(111)-oriented Mn₃AlO₆ surface (space group Ia3̄), from the bulk band edges by ML-HSE06 => ionization potential (IP) 7.07 eV
(211)-oriented CsRh surface (space group P2₁2₁2₁) by ML-r2SCAN => ionization potential (IP) 1.77 eV
Ni (001) bonded to wolframite-type InTaO₄ (010) by ML-r²SCAN+rVV10 with HSE06 band edges => Schottky barrier to the conduction band 1.78 eV
Ca2AgSn4Ga3 (space group P-4m2) by ML-r2SCAN => enthalpy of formation -0.27 eV per atom